Estimates, from a fitted model

Columns: ML-estimated atomic volume Ω [Å³]; ML-estimated bulk modulus [gigapascals]
GaI4Li, 37, 14
H12Na5INO, 13.0, 17
Na3AlN2, 13.7, 65
Br4N, 30, 9
Cs2C7H5Cl2O3F, 15.3, 12
RbGd2AuSe4, 27, 45
RbHg2Cl5 (No. 140), 29, 16
NdCu4As2, 16.1, 100
H3V5O14, 11.5, 43
CeBrMn2, 22, 47
SrBAsO5 (strontium boroarsenate), 12.4, 90
GdY3B4O12, 11.2, 160
Cd2S, 23, 49
K2V0.05Cr0.95O4, 17.0, 28
In0.05Al0.95P, 21, 90
K2Eu2Ru2WO11, 13.5, 120
CaAs2CoO7 (No. 14), 12.6, 77
Ag2W3S4, 18.1, 100
MnH8Se2S4Br2O2, 16.7, 16
DyO2Si2, 15.3, 110
AgSnAsSe3, 25, 32
CeB5ClO11, 12.8, 56
RbPrNb2Te7, 32, 27
ordered Mg0.5Zn0.5F3, 11.9, 30